Task: estimate the ML-r2SCAN+U result for EuCu3Mn4N12 (space group Im-3).
Answer: reflectivity at the dip 38 %